Learned estimates of DFT results for known or invented materials (not calculations)

Formula; Symmetry; System; Theory; Remark; Result
CaFe2O4-type BaLa2O4; -; H_i center, in the growth regime where the defect forms most readily; ML-r2SCAN with HSE06 band edges; further charges may be stable; formation energy with the Fermi level at midgap 0.4 eV
cubic TiMnIr2; Fm-3m; (100) surface; ML-r²SCAN; -; specific surface energy 2.8 J/m2
rhombohedral NiAuS2; R-3m; -; ML-HSE06; -; estimated band gap 0.0 eV
tetragonal Tc5Ge3; I4/mcm; (100) surface; ML-r²SCAN; -; specific surface energy 1.7 J/m2
LaTe on Si(001); -; -; ML-r²SCAN; -; interface energy 0.7 J/m2
orthorhombic In3PO2; Immm; (011) surface; ML-RPBE; -; H adsorption energy (RPBE) -0.1 eV
ZnCu2Sn2; P1; -; ML-r2SCAN+rVV10; -; formation energy from the elements 0.0 eV per atom
Cs2SO4; Pnma; (010) surface, from the bulk band edges; ML-r²SCAN; -; ionization potential (IP) 6.3 eV
orthorhombic CaYScO4; Pnma; Mg_i center; an ML model of the study of a defect (r2SCAN, against HSE06's band edges, with one trapped carrier's self-interaction removed); further charges may be stable; E_f(defect) at EF = (EV + EC)/2 for the most favorable chemical potentials 0.3 eV
triclinic LaW2As5; P-1; (01-2) surface; ML-r²SCAN; -; specific surface energy 0.9 J/m2
cubic ordered Mg0.25Cd0.75Te; P-43m; Cd_i center; ML-r2SCAN+rVV10 with HSE06 band edges; further charges may be stable; (0/+1) CTL above the VBM 1.7 eV
hexagonal Ca6RuGa2; P-62m; -; ML-r²SCAN; -; formation energy from the elements -0.2 eV per atom
orthorhombic Ti5V; Cmmm; -; ML-r²SCAN; -; electrical resistivity at 300 K 108 micro-ohm cm
orthorhombic SiZn5O4(BO3)2; Pnma; (110) surface; ML-r²SCAN; -; ionization potential (IP) 6.3 eV
Ca5VN5; Pbcm; -; ML-r²SCAN; -; effective hole mass 4 m₀
orthorhombic BeTiN2; Pnma; -; ML-r²SCAN; -; static dielectric constant κ 49
Pt3SnO8; P2; (100) surface; an ML model of the study of adsorption in HSE06+D4 (starting from r2SCAN's structures); -; HSE06-D4 Ead of H -2.1 eV
triclinic Rb4Ce3ScHg3Te11; P-1; -; ML-r2SCAN+rVV10; -; formation energy from the elements -1.2 eV per atom
amorphous Al87B13 oxynitride with 38% N; -; -; ML-r2SCAN with HSE06's shift; "a learned potential made the glass; this method failed a lab check"; estimated Tauc-plot optical bandgap 4.7 eV
cubic ordered Zn0.25Mg0.75S; P-43m; S_Zn center; ML-HSE06; further charges may be stable; (0/+1) CTL above the VBM 1.0 eV
Al host with Re solute at T = 900 K; -; -; ML-r²SCAN; -; free energy of grain boundary segregation -0.3 eV
trigonal MgCoTeO6; P-31c; at 300 kelvin; ML-r2SCAN+U; -; lattice thermal conductivity κl in the absence of isotopic disorder 10 W/mK
monoclinic Ra2La2Cu2Ti2S11; Pc; -; ML-r²SCAN; -; electron band mass 2.5 m₀
ZnEuGaO4; Imma; -; ML-HSE06; -; formation energy from the elements -2.2 eV per atom